Rough figures, taken from calculations and perturbed at random.

If you need the hole barrier for SnP3 on Ge(001) (remark: this method failed its lab check), approximate r2SCAN with HSE06 band edges gives -0.01 eV.
Approximate r2SCAN meta-GGA | an interstitial Br atom at the Si0.5Ge0.5-on-Si(110) interface (1.19×10¹⁴/cm²) (remark: another sort of site lies lower; the alloy is an ordered stand-in) | partition energy (inside Si0.5Ge0.5 less inside Si) | about -0.2 eV
What does approximate PBE0 give for the binding energy (positive if they attract) (B_Al(0) + Mg_Al(0) → B_Al–Mg_Al(0)) of the Mg-B pair (Mg_Al–B_Al) in AlN (aluminum nitride)? about 1.0 eV.
[approximate HSE06 hybrid DFT] The metastable transition level above valence band (-1/-2) for the Sn-Sn pair (Sn_C–Sn_C) in cubic diamond (carbon) (remark: Sn_C–Sn_C(-2) may not be converged) is about 4.03 eV.
Within the approximate r2SCAN meta-GGA approximation, the activation energy of diffusion for V_Al-mediated Si_Al diffusion in Al (aluminum) takes the value 0.58 eV.
In the approximate HSE06 hybrid DFT description of the H-Ta pair (H_i–Ta_W) in tungstenite (tungsten disulfide) (P63/mmc, hexagonal), the binding energy (positive if they attract) (between neutral defects) is about 1.7 eV.
